amorphous (La2O3)0.566(Al2O3)0.204(SiO2)0.23 | an ML model of a learned potential | density 5.18 g/cm3